Learned estimates of DFT results for real and hypothetical materials (not calculations):

GaP3 [Pnma] was studied in ML-r2SCAN meta-GGA, where its shear modulus equals 39.2 GPa.
Fe1 Hf1 Mn1 Sc1 [#99] was studied in ML-r2SCAN meta-GGA, where its shear modulus equals 41.6 GPa.
CoC2O4·2H2O [#15] was studied in ML-r2SCAN+U+rVV10, where its shear modulus equals 16.5 GPa.
Co2 Pr2 Pt6 Sn1 [#127] was studied in ML-r2SCAN meta-GGA, where its shear modulus equals 54 GPa.
Within ML-r2SCAN meta-GGA, Ni3Pt2Au [P4/mmm] is found to have a shear modulus of 76 GPa.
Cd3 La8 Sb1 Te4 [#166] was studied in ML-r2SCAN+rVV10, where its shear modulus equals 23.3 GPa.
Within ML-r2SCAN meta-GGA, Fe3 V2 Yb1 [#123] is found to have a shear modulus of 50 GPa.
Si2 Ta3 Zr1 [#42] was studied in ML-r2SCAN meta-GGA, where its shear modulus equals 128 GPa.
Within ML-r2SCAN+U, Cr2 Nb2 O11 [#166] is found to have a shear modulus of 28.6 GPa.
Within ML-r2SCAN+U, CuAlCr2V2O8 [C2221] is found to have a shear modulus of 83 GPa.
Within ML-r2SCAN meta-GGA, ordered Mg3Si0.5Ge1.5B [#141] is found to have a shear modulus of 46.4 GPa.
Ca1 P2 Pd5 Zn1 [#8] was studied in ML-r2SCAN meta-GGA, where its shear modulus equals 38.1 GPa.